Predictions of a model fitted to DFT for known or invented materials

Nb2C(0001)–In(101) interface | ML-r²SCAN+rVV10 (remark: this method failed a lab check) | work of separation W_sep: 3.12 J/m2
Co2AlSi2 (space group P-3m1) | ML-DFT (PBEsol) | room-temperature resistivity: 7.7 μΩ-cm
ML PbI2/Mg(10-10) | ML-r²SCAN+rVV10 | ideal work of separation (unrelaxed): 0.21 J/m2
RhSbS3 (space group Pnma), Rh vacancy defect | ML-r²SCAN with HSE06 band edges (remark: further charges may be stable) | transition level ε(0/−) measured from the VBM: 0.20 eV
crystalline AuAg on amorphous ZrO2 with 7 O/nm² between them | ML-DFT (r2SCAN) (remark: a learned potential made the glass) | work of separation W_sep without relaxation: 2.80 J/m2
Zr3Hf gate electrode on amorphous HfSiO4 | ML-DFT (r2SCAN) (remark: a learned potential made the glass) | work of separation W_sep without relaxation: 2.91 J/m2
Al2WO6 (space group P-31m) | ML-r²SCAN+U and HSE06 | static dielectric constant ε_0: 21.7
Sc5CoPb3 (space group P63/mcm) | ML-DFT (r2SCAN) | Drude plasma frequency: 2.00 eV
Zr2Ti4ReMo2C5 (space group P63/mmc) | ML-DFT (r2SCAN) | bulk modulus B: 236 GPa
Si23.5Sr6.9Ti2.9La2.9O63.9 glass | ML-DFT (r2SCAN) (remark: a learned potential made the glass) | predicted E_gap (incl. tail states): 3.52 eV
ZrAlCuP glass (atomic ratio Zr:Al:Cu:P = 30:29:27:14) | ML-DFT (r2SCAN) (remark: a learned potential made the glass) | ΔE_form: -0.50 eV atom⁻¹
amorphous Te54Nb41Ta5 oxide | ML-r²SCAN+rVV10 (remark: a learned potential made the glass) | ΔE_form: -1.96 eV atom⁻¹